# Properties predicted by machine learning for possibly hypothetical materials (not first-principles results)

With ML-HSE06 hybrid DFT, we obtain for Ag2CO3 (P42/mnm) a predicted band gap of 2.03 eV. Calculations on the In(001)/single-layer phosphorene contact with ML-r2SCAN+rVV10 with HSE06 band edges (remark: this method failed a lab check) yield an electron Schottky barrier of 0.35 eV. With ML-r2SCAN meta-GGA, we obtain for Cd2TcO4 (I4/mmm) a predicted band gap of 0.66 eV. With ML-r2SCAN meta-GGA, we obtain for NiSi64 (P-43m) an electron band mass of 0.38 mₑ. Calculations on TbZrPaNi8Au (Pm) with ML-r2SCAN meta-GGA yield a heat of formation of -0.43 eV/atom. Calculations on LaAlO3(110) [Pm-3m]/NdOBr(001) [P4/nmm], fit 2 with ML-r2SCAN+rVV10 (remark: this method failed a lab check) yield an interfacial work of separation of 0.38 J/m2. Calculations on Y3ScRu4 (P4/mmm) with ML-r2SCAN meta-GGA (remark: without LO-TO splitting) yield a highest phonon wavenumber at q = 0 (without LO–TO splitting) of 230 cm^-1. With ML-r2SCAN meta-GGA, we obtain for the (010) surface of Ba2NpZrO6 (C2/m) (from the bulk band edges) an ionization potential of 3.27 eV. Calculations on NdSb3Se6 (R-3m) with ML-HSE06+D3 (remark: 4f levels left out) yield a predicted band gap of 0.89 eV. With ML-HSE06 hybrid DFT, we obtain for a missing Bi atom (v(Bi)) in Bi6Cu5O12 (P-1) (remark: further charges may be stable) a (+/0) CTL above the VBM of 0.37 eV. Calculations on paired Cd-on-Ca and Ca-on-Cd antisites in CaCd2 (P6/mmm) (charge: 0) with ML-r2SCAN meta-GGA yield a close anti-site pair energy of 1.69 eV. Calculations on the (210) surface of LiAlGeO4 (P4122) with ML-r2SCAN meta-GGA yield an ionization potential of 6.51 eV.